β-zinc(II) oxalate, point defect Te_O
functional: ML-hybrid DFT (HSE06)
remark: further charges may be stable
transition level above valence band (+1/0): 1.6 eV

orthorhombic CuPtZn2 (space group Pmmn), (001) surface
functional: ML-RPBE
adsorption energy of O by RPBE: 0.9 eV

tetragonal Tl2SeCl4 (space group I4/mmm), (213) surface
functional: ML-DFT (r2SCAN)
surface energy: 0.1 J/m²

monoclinic TaW4Mo (space group P2_1/m)
functional: ML-DFT (r2SCAN)
bulk modulus: 295 GPa